Surrogate-model predictions

OsAl2(110) with a RbHoSe2(10-14) overlayer / ML-predicted r2SCAN+rVV10 / work per unit area to separate the interface into two free surfaces 1.09 J m⁻²